This document contains no calculations or measurements, only machine-learned estimates of what each named method would give. Some random noise has been added.

What does ML-estimated r2SCAN give for the segregation energy (negative when the best interface site is more stable than a site inside the semiconductor) of Zn at a site normally held by Si sitting between the WSi2 (MoSi2 type) film and the SiGe(110) surface (remark: an idealized interface)? -0.55 eV.
ML-estimated HSE06 complex binding energy (sum of the two neutral formation energies minus that of the neutral pair) for one C atom in place of a host O atom and one F atom in an interstitial position side by side in La2O3: about 0.11 eV.
With ML-estimated r2SCAN, the interface segregation energy (lowest-energy interface site minus semiconductor bulk site) for an extra Pd atom between lattice sites at the buried interface of Sc2Pt-covered Si(111) (remark: an idealized interface) is -0.8 eV.
Note that the ML-estimated r2SCAN segregation energy (dopant energy at the best interface site minus that inside the semiconductor) for Ta at an interstitial site sitting between the alpha-FeSi2 film and the Si(001) surface (remark: an idealized interface) is -2.0 eV.
For reference, the ML-estimated HSE06 binding energy (neutral pair relative to its separate neutral parts, positive if bound) for the 1NN complex of substitutional Li on the N site with H substituting for O in orthorhombic Si2N2O is about 0.2 eV.
Evaluating the defect-pair binding energy (all species neutral, positive for attraction) for a single Ag interstitial directly beside Pd at a site normally held by Ga in zinc-blende GaSb with ML-estimated HSE06 gives about 1.1 eV.
Density functional theory with ML-estimated r2SCAN puts the dopant segregation energy (best interface site relative to the semiconductor interior, negative if the interface is preferred) for the Ni2Si (Co2Si type)/Ge(110) interface with an extra C atom between lattice sites (remark: an idealized interface) at -2.6 eV.
Modelling an interstitial Mo atom and an interstitial Zn atom in adjacent positions in the zinc-blende GaSb lattice (remark: all defects neutral) with ML-estimated HSE06, one finds that the defect-pair binding energy is 1.3 eV.
The pair binding energy obtained with ML-estimated HSE06 for the nearest-neighbour pair of interstitial F and the Ta interstitial in ZrSiO4 (remark: all defects neutral) is 5.69 eV.
Estimated interface segregation energy for a substitutional Si atom in the interfacial region of LaGe/Ge(001) (remark: an idealized interface) (ML-estimated r2SCAN): about 0.1 eV.
Within ML-estimated HSE06, the pairwise binding energy for the Cu_i defect and the Pd_Si substitutional defect on neighbouring sites in silicon (remark: all defects neutral) comes to 1.8 eV.
Question: For the NbGe2 (CrSi2 type)/Si(111) interface with Cl at an interstitial site (remark: an idealized interface), what is the interfacial segregation energy (energy at the preferred interface site, taking the semiconductor interior as zero) in ML-estimated r2SCAN? Answer: -2.6 eV.
Density functional theory with ML-estimated r2SCAN puts the interfacial work of separation for rutile-type IrO2(100) coated with Rh(001), with 4.7 C atoms per square nanometre at the boundary (remark: not checked against measurements) at 1.72 J/m².
The bulk-to-interface transfer energy (dopant energy at the best interface site minus that in the semiconductor) for the Rh/Si(001) interface with the H_i defect (remark: an idealized interface), according to ML-estimated r2SCAN, is -1.2 eV.
Note that the ML-estimated r2SCAN segregation energy (negative when the best interface site is more stable than a site inside the semiconductor) for the Y/Ge(001) heterointerface hosting B at an interstitial site (remark: an idealized interface) is -3.2 eV.
In this work, the neutral-state binding energy for the nearest-neighbour configuration of the Co_Ga substitutional defect and Br occupying one Sb site in GaSb at the ML-estimated HSE06 level is about 0.8 eV.
